Machine-learning estimates, not calculations

formula & method & remark & work of separation per unit area [J m-2] \\
\hline
ZrIr$_{3}$(111) covered by TiRu(111) & surrogate r2SCAN+rVV10 & - & 4.47 \\
ZrRh$_{3}$(110) covered by Al(110) & surrogate r2SCAN+rVV10 & - & 5.99 \\
CuAlSe$_{2}$(110) covered by YScO$_{3}$(100) & surrogate r2SCAN+rVV10 & - & 1.44 \\
InGaAs$_{2}$(100) [zincblende (110)] covered by Li$_{3}$NbO$_{4}$(110) & surrogate r2SCAN+rVV10 & - & 0.57 \\
Ir$_{2}$P(111) covered by NiTe$_{2}$(0001) & surrogate r2SCAN+rVV10 & - & 2.19 \\
YbPd(111) covered by Zn(0001) & surrogate r2SCAN+rVV10 & - & 2.44 \\
Ge(110) covered by CaIn$_{2}$P$_{2}$(10-10) & surrogate r2SCAN+rVV10 & - & 0.95 \\
NaInSe$_{2}$(01-12) covered by Mo$_{3}$Ge(111) & surrogate r2SCAN+rVV10 & this method failed a lab check: work of separation & 2.07 \\
Sb(0001) covered by PrB$_{6}$(111) & surrogate r2SCAN+rVV10 & - & 0.53 \\
cubic La(110) covered by Ru(0001) & surrogate r2SCAN+rVV10 & - & 3.3 \\
KCl(100) covered by FeNi(101) & surrogate r2SCAN+rVV10 & this method failed a lab check: work of separation & 0.47 \\
I4/mmm MoSi2(001) on I4/mmm In(101) & surrogate r2SCAN+rVV10 & - & 1.52 \\